Output of a DFT surrogate for known or invented materials

According to ML-r²SCANh, La8PdV7O31F (#1) has a formation energy of -3.14 eV/atom.
According to ML-r²SCAN+rVV10, SrHf3Cu3Ni3 (#63) has a bulk modulus of 95 GPa.
According to ML-r²SCAN+rVV10, Fm-3m YP(100) on Ibam Ba2ZnSb2(010) (remark: this method failed a lab check) has a work of separation of 0.67 J/m².
According to ML-r²SCAN0, BaHf(BO3)2 (#148) has a static dielectric constant of 11.6.
According to ML-r²SCAN+rVV10 with HSE06 band edges, 1L bismuth oxyiodide contacted by tantalum disulfide (remark: this method failed a lab check) has an electron barrier of 1.22 eV.
At the ML-r²SCAN+rVV10 level, Ca8Te6I3Br (#166) shows a bulk modulus of 24.3 GPa.
According to ML-r²SCAN+rVV10, SrCaAgBi (F-43m) has an estimated band gap of 0.08 eV.
According to ML-r²SCAN, amorphous Si45Sr44Sc11 oxynitride with 37% N (remark: a learned potential made the glass) has an estimated gap with tail states of 2.79 eV.
According to ML-r²SCAN, Sc3Rh2S (#164) has a bulk modulus of 121 GPa.
According to ML-r²SCAN+rVV10, strontium carbonate (101) [Pnma] with a titanium diselenide (0001) [P-3m1] overlayer (remark: this method failed a lab check) has a work of separation of 0.28 J/m².
At the ML-r²SCAN+rVV10 level, melt-quenched amorphous Ge32Si10Te49Se9 (remark: a learned potential made the glass) shows a formation energy of 0.01 eV/atom.
At the ML-r²SCAN level, Ra2SrSe3 (#164) (remark: without LO-TO splitting) shows a highest zone-center phonon of 163 cm-1.
At the ML-r²SCAN level, the (21-31) surface of Ti3Te4 (#176) shows a surface energy of 0.52 J/m2.
According to ML-r²SCAN with HSE06's shift, melt-quenched amorphous 30.7Ta2O5-36.6BaO-20.9TiO2-11.8GeO2 (mol%) (remark: a learned potential made the glass; this method failed a lab check) has an estimated Tauc gap of 4.63 eV.
At the ML-r²SCAN level, the Bi_Sr + Sr_Bi antisite pair in Sr4BiO(VO4)3 (#11) (charge: 0) shows an energy to exchange two nearby atoms of 0.81 eV.
At the ML-HSE06 level, gadolinium metaborate (GdB3O6) (#119) shows an estimated band gap of 7.07 eV.
At the ML-r²SCAN+rVV10 with HSE06 band edges level, lead sulfide (100) [Fm-3m] deposited on K2MgH4(001) [I4/mmm] shows a valence offset (film less substrate) of 1.54 eV.
At the ML-HSE06 level, Ca2Ga2Te2S3 (P1) shows a formation energy of -1.28 eV/atom.
According to ML-r²SCAN, amorphous Ta77Mg23 oxide (remark: a learned potential made the glass) has a static dielectric constant of 17.2.
At the ML-r²SCAN+rVV10 level, NbMo3S3 (#176) shows a formation energy of -0.71 eV/atom.
At the ML-r²SCAN level, the (0001) surface of BaPbTe2 (#166) shows a surface energy of 0.31 J/m2.
According to ML-r²SCAN+rVV10, Cs2TlPCl6 (#225) has an electron effective mass of 0.32 m_e.
According to ML-r²SCAN, silver(I) tellurate (Ag2TeO4) (#12) has a shear modulus of 28.4 GPa.
According to ML-r²SCAN+rVV10 with HSE06 band edges, titanium trisulfide (001) [P21/m] deposited on CaMgC2O6(10-14) [R-3] has a valence offset (film less substrate) of 1.97 eV.